tetragonal Mn₂₁Zn₂Ga₃Cu₂ (space group P4/mmm, no. 123) was studied in ML-r²SCAN, where its ε_2^inter(0.5 eV) equals 58.

Within ML-r²SCAN+rVV10, Ca3YSb2 (space group Immm) is found to have a total solar absorptance of an opaque surface of 65.8 %.

orthorhombic Sr₅In₂Si₂ (space group Cmce, no. 64) was studied in ML-r²SCAN, where its ε_2^inter(1.25 eV) equals 13.1.

Within ML-r²SCAN, orthorhombic Ba₄Sc₁₂In₃Co₉Sn₂ (space group Pmm2, no. 25) is found to have an ε_2^inter(5 eV) of 5.75.

Within ML-r²SCAN+rVV10, monoclinic KSbO₂(OH)₂ (space group C2/m, no. 12) is found to have a mass density of 3.92 g/cc.

triclinic C₂H₈I₅Hg₂P (space group P-1, no. 2) was studied in ML-r²SCAN+SOC, where its conduction band spin splitting parameter α_c equals 0.0000 eV Å.

Within ML-r²SCAN+rVV10 with HSE06 band edges, the hexagonal Si₃N₄(10-10)/rhombohedral MoS₂(0001) heterojunction is found to have a CBM of the film relative to the substrate of 3.78 eV.

Within ML-r²SCAN+rVV10 shifted to the HSE06 gap, trigonal SnMo₃Se₂S₆ (space group P3m1, no. 156) is found to have a theoretical maximum power conversion efficiency of a 0.5 μm thick solar cell from direct absorption of 13.8 %.

monoclinic B₃H₄KN₇O (space group P2₁, no. 4) was studied in ML-r²SCAN+rVV10 and r²SCAN, where its maximum longitudinal piezoelectric strain coefficient equals 3.5 pC/N.

trigonal ScCuAu₂ (space group P3m1, no. 156) was studied in ML-r²SCAN, where its reflectivity at the bottom of the spectral dip equals 41.1 %.

Within ML-r²SCAN, Ca2MnAl3 (space group C2) is found to have a mass density of 2.79 g/cc.

A C_As center in trigonal CaZn₂As₂ (space group P-3m1, no. 164) was studied in ML-r²SCAN with HSE06 band edges (remark: further charges may be stable), where its transition level ε(0/1-) measured down from the CBM equals 1.29 eV.

Sr3LaInMoO8 (space group Amm2) was studied in ML-r²SCAN+U, where its vibrational Helmholtz free energy at 1000 K equals -285 meV atom⁻¹.

orthorhombic Na₂MgSiO₄ (space group Pna2₁, no. 33) (for T = 300 K) was studied in ML-r²SCAN, where its median group speed of heat-conducting phonon modes equals 3.15 km/s.

Within ML-r²SCAN+rVV10, monoclinic CsPuCl₄ (space group C2/m, no. 12) is found to have a valence-band separation E_v1 − E_v2 within the VBM spin channel of 0.097 eV.

the orthorhombic CaSrO₂ (010) surface (space group Pna2₁, no. 33) (from the bulk band edges) was studied in ML-r²SCAN, where its conduction band minimum below the vacuum level equals 0.20 eV.